ML estimates for real and hypothetical materials.

tetragonal Pd₄S(100) on a fluorite CaF₂(110) substrate, coincidence cell 3 by ML-r2SCAN+rVV10 (remark: this method failed a lab check) → work per unit area to separate the interface into two free surfaces 0.76 J m⁻²
α-Ti₃AlC₂(0001) on a η′-Cu₆Sn₅(110) substrate by ML-r2SCAN+rVV10 (remark: this method failed a lab check) → work per unit area to separate the interface into two free surfaces 3.38 J m⁻²
Fm-3m NaCl(100) on P213 ZrOS(110) by ML-r2SCAN+rVV10 (remark: this method failed a lab check) → work per unit area to separate the interface into two free surfaces 0.52 J m⁻²
Pm-3m BaMoO3(100) on Fm-3m Li2O(111) by ML-r2SCAN+rVV10 (remark: this method failed a lab check) → work per unit area to separate the interface into two free surfaces 1.60 J m⁻²
Fd-3m ScNi2(110) on I-42m Cu2CdSiTe4(110) by ML-r2SCAN+rVV10 (remark: this method failed a lab check) → work per unit area to separate the interface into two free surfaces 2.32 J m⁻²
monoclinic SrAl₄O₇(110) on a cubic PtP₂(100) substrate by ML-r2SCAN+rVV10 (remark: this method failed a lab check) → work per unit area to separate the interface into two free surfaces 1.51 J m⁻²
rutile RuO₂(101) on a kesterite Cu₂ZnSnS₄(100) substrate by ML-r2SCAN+rVV10 (remark: this method failed a lab check) → work per unit area to separate the interface into two free surfaces 1.11 J m⁻²
hexagonal VB₂(10-11) on an orthorhombic TaVO₅(100) substrate by ML-r2SCAN+rVV10 (remark: this method failed a lab check) → work per unit area to separate the interface into two free surfaces 0.74 J m⁻²
hexagonal AlN(10-10) on a cubic CoGa(111) substrate, coincidence cell 2 by ML-r2SCAN+rVV10 (remark: this method failed a lab check) → work per unit area to separate the interface into two free surfaces 2.80 J m⁻²
cubic K₂O(111) on a monoclinic SrBi₂O₄(100) substrate, coincidence cell 2 by ML-r2SCAN+rVV10 (remark: this method failed a lab check) → work per unit area to separate the interface into two free surfaces 0.28 J m⁻²
P4/nmm TaMoN(001) on Fm-3m NdS(100) by ML-r2SCAN+rVV10 (remark: this method failed a lab check) → work per unit area to separate the interface into two free surfaces 1.15 J m⁻²
cubic Mg₂Sn(111) on an orthorhombic MgTi₂O₅(001) substrate by ML-r2SCAN+rVV10 (remark: this method failed a lab check) → work per unit area to separate the interface into two free surfaces 1.10 J m⁻²
I41/amd Sn(101) on P42/mnm MoO2(101) by ML-r2SCAN+rVV10 (remark: this method failed a lab check) → work per unit area to separate the interface into two free surfaces 1.21 J m⁻²
cubic SrHg(110) on a monoclinic CuAl(001) substrate by ML-r2SCAN+rVV10 (remark: this method failed a lab check) → work per unit area to separate the interface into two free surfaces 2.00 J m⁻²
Fd-3m LuIr2(110) on P-3m1 La2O3(0001) by ML-r2SCAN+rVV10 (remark: this method failed a lab check) → work per unit area to separate the interface into two free surfaces 1.94 J m⁻²
cubic PbTiO₃(110) on a trigonal Pr₂O₂S(0001) substrate, coincidence cell 2 by ML-r2SCAN+rVV10 (remark: this method failed a lab check) → work per unit area to separate the interface into two free surfaces 1.43 J m⁻²
orthorhombic GeSe(100) on an orthorhombic LaInO₃(001) substrate by ML-r2SCAN+rVV10 (remark: this method failed a lab check) → work per unit area to separate the interface into two free surfaces 0.80 J m⁻²
fcc Rh(100) on a cubic ZnSe(110) substrate by ML-r2SCAN+rVV10 (remark: this method failed a lab check) → work per unit area to separate the interface into two free surfaces 2.23 J m⁻²
δ-NbN(100) on an AlB2-type YbSi₂(11-20) substrate by ML-r2SCAN+rVV10 (remark: this method failed a lab check) → work per unit area to separate the interface into two free surfaces 1.56 J m⁻²
cubic KZnF₃(110) on a monoclinic Al₂O₃(100) substrate by ML-r2SCAN+rVV10 (remark: this method failed a lab check) → work per unit area to separate the interface into two free surfaces 0.65 J m⁻²
orthorhombic SrZrO₃(010) on a cubic Rb₂PbCl₆(111) substrate by ML-r2SCAN+rVV10 (remark: this method failed a lab check) → work per unit area to separate the interface into two free surfaces 0.63 J m⁻²
tetragonal SnO₂(110) on a zircon-type HfSiO₄(101) substrate by ML-r2SCAN+rVV10 (remark: this method failed a lab check) → work per unit area to separate the interface into two free surfaces 1.25 J m⁻²
sillenite Bi₁₂GeO₂₀(110) on a cubic ZnSe(110) substrate by ML-r2SCAN+rVV10 (remark: this method failed a lab check) → work per unit area to separate the interface into two free surfaces 0.50 J m⁻²
trigonal La₂O₂S(01-11) on a cubic SrSe(100) substrate by ML-r2SCAN+rVV10 (remark: this method failed a lab check) → work per unit area to separate the interface into two free surfaces 0.63 J m⁻²